Rough figures, taken from calculations and perturbed at random

Compound & Case & Functional & Remark & 0/-1 ionization level above the VBM [eV] \\
\hline
hexagonal GaN & Mn_Ga substitution next to a H_i interstitial & approximate HSE06 & at or just beyond a band edge in HSE06 & 3.13 \\